Output of a DFT surrogate for known or invented materials (not simulated directly)

[ML-r2SCAN+rVV10 with HSE06 band edges] B2 PrMg(111) on top of rhombohedral Sb₂Te₂Se(0001) (remark: this method failed a lab check; 4f levels left out): barrier height Φ_Bn = -0.15 eV
[ML-r2SCAN+rVV10 with HSE06 band edges] hexagonal TaSi₂(101̄0) on top of tetragonal Sr₃SiO₅(101) (remark: this method failed a lab check): barrier height Φ_Bn = 1.93 eV
[ML-r2SCAN+rVV10 with HSE06 band edges] hexagonal Ta₂GaC(0001) on top of cubic CuI(100) (remark: this method failed a lab check): barrier height Φ_Bn = 1.76 eV
[ML-r2SCAN+rVV10 with HSE06 band edges] tetragonal NbP(001) on top of antifluorite Be₂C(111) (remark: this method failed a lab check): barrier height Φ_Bn = 1.11 eV